Learned estimates of DFT results (not calculations)

compound & space group & theory & plasma frequency [eV] \\
\hline
ZnHf2Se & P4/mmm & ML-DFT (r2SCAN) & 3.95 \\